Machine-learning estimates, not calculations

We ran surrogate r2SCAN+rVV10 on ZrSi (010) (Cmcm)/ZnAl2Se4 (100) (I-4) (remark: this method failed a lab check: work of separation) and found that its work of separation is 0.63 J/m².
When RuAl (110) (Pm-3m)/AgInO2 (01-12) (R-3m) is calculated with surrogate r2SCAN+rVV10 (remark: this method failed a lab check: work of separation), the work of separation is 2.04 J/m².
We ran surrogate r2SCAN+rVV10 on P-3m1 ZrTe2(0001) on F-43m AlAs(110) (remark: this method failed a lab check: work of separation) and found that its work of separation is 0.2 J/m².
We ran surrogate r2SCAN+rVV10 on BeSe (110) (F-43m)/BP (110) (F-43m) and found that its work of separation is 0.79 J/m².
We ran surrogate r2SCAN+rVV10 on Pnma NiGe(001) on I41md NbAs(103) and found that its work of separation is 2.2 J/m².
We ran surrogate r2SCAN+rVV10 on V(110) on YF3(010) (β-YF3 structure) (remark: this method failed a lab check: a work of adhesion's change between two substrates) and found that its work of separation is 0.76 J/m².
When CdF2 (110) (Fm-3m)/La3TaO7 (001) (Cmcm) is calculated with surrogate r2SCAN+rVV10, the work of separation is 1.97 J/m².
When a Ni (111) coating on WB (110) is calculated with surrogate r2SCAN+rVV10 (remark: this method has passed no lab check, and failed one on pairs that react), the work of separation is 4.32 J/m².
When Pt2Si3 (0001) (P63/mmc)/Co2FeAl (100) (Fm-3m) is calculated with surrogate r2SCAN+rVV10, the work of separation is 4.13 J/m².
When GaN (110) (F-43m)/B2O3 (01-11) (P3121) is calculated with surrogate r2SCAN+rVV10, the work of separation is 0.79 J/m².
We ran surrogate r2SCAN+rVV10 on an Al (001) coating on MgF2 (101) (remark: this method failed a lab check: a work of adhesion's change between two substrates) and found that its work of separation is 0.34 J/m².
When PaAs (100) (Fm-3m)/Pt (110) (Fm-3m) is calculated with surrogate r2SCAN+rVV10, the work of separation is 4.63 J/m².
We ran surrogate r2SCAN+rVV10 on LaMg (100) (Pm-3m)/InGaN2 (110) (Pmc21) [wurtzite (10-10)] (remark: this method failed a lab check: work of separation) and found that its work of separation is 2.51 J/m².
When PtSi (100) (Pnma)/CdSe (110) (F-43m) is calculated with surrogate r2SCAN+rVV10 (remark: this method failed a lab check: work of separation), the work of separation is 1.47 J/m².
When NbSi2 (0001) (P6222)/TiTe2 (0001) (P-3m1) is calculated with surrogate r2SCAN+rVV10, the work of separation is 1.03 J/m².
When SrCuAs (10-10) (P63/mmc)/BaAu2P4 (001) (Fddd) is calculated with surrogate r2SCAN+rVV10, the work of separation is 1.15 J/m².
When NiSi2 (110) (Fm-3m)/NbAs2 (001) (C2/m) is calculated with surrogate r2SCAN+rVV10, the work of separation is 2.66 J/m².
When NbSb2 (20-1) (C2/m)/VRh3 (110) (Pm-3m) is calculated with surrogate r2SCAN+rVV10, the work of separation is 3.32 J/m².
We ran surrogate r2SCAN+rVV10 on YP (100) (Fm-3m)/PrCd (111) (Pm-3m) and found that its work of separation is 1.22 J/m².
We ran surrogate r2SCAN+rVV10 on Ta5Si3 (110) (I4/mcm)/NiAl (110) (Pm-3m) and found that its work of separation is 3.67 J/m².
We ran surrogate r2SCAN+rVV10 on P4/nmm SnO(001) on P4/nmm SrTiN2(001) and found that its work of separation is 0.52 J/m².
When a Fe (110) coating on B-terminated TaB2 (0001) is calculated with surrogate r2SCAN+rVV10 (remark: this method has passed no lab check, and failed one on pairs that react), the work of separation is 4.37 J/m².
When Fm-3m Au(111) on I4/mmm Na4OI2(001) is calculated with surrogate r2SCAN+rVV10 (remark: this method failed a lab check: work of separation), the work of separation is 0.45 J/m².
When TaRu (110) (P4/mmm)/BeS (100) (F-43m) is calculated with surrogate r2SCAN+rVV10 (remark: this method failed a lab check: work of separation), the work of separation is 2.15 J/m².